* Sr₂Sc₂Ni₃C₅ in C2/m, monoclinic: ML-r2SCAN absorptive part of the interband relative permittivity at 0.5 eV 24.5
* SnMnAl₂ in P4mm, tetragonal: ML-r2SCAN reflectance at 633 nm 62.5 %